A fitted model's guesses for possibly hypothetical materials (not calculations)

Compound & Space group & Theory & Remark & Result \\
\hline
melt-quenched amorphous Al$_{0.44}$La$_{0.3}$Hf$_{0.21}$Mg$_{0.05}$O$_{1.58}$ & - & ML-r2SCAN with HSE06's shift & a learned potential made the glass; this method failed a lab check & predicted Tauc gap 5.79 eV \\
CsMo$_2$O$_6$ & #12 & ML-r2SCANh & without LO-TO splitting & top optical phonon 904 cm-1 \\
melt-quenched amorphous Si$_{0.78}$Y$_{0.17}$Al$_{0.05}$O$_x$N$_y$ (N/(N+O) = 0.7) & - & ML-r2SCAN+rVV10 & a learned potential made the glass & formation energy -1.76 eV/atom \\
FrRuSe$_2$ & #15 & ML-r2SCAN+rVV10 & - & hole mass 1.68 m_e \\
Al2GaCu6Ge3 & P4/mmm & ML-r2SCAN, quasi-harmonic to first order & - & mean linear thermal expansion at 300 K by r2SCAN 20.6 10⁻⁶/K \\
silver(111)/lithium niobate (11−20) & - & ML-r2SCAN+rVV10 & this method failed a lab check & work of separation 0.61 J/m² \\
Ba$_2$NiPt$_3$As$_4$ & #115 & ML-r2SCAN & - & plasma frequency 3.73 eV \\
Nb$_3$Zn$_3$C(111) slab & #227 & ML-r2SCAN+rVV10 & - & surface energy 2.51 J/m2 \\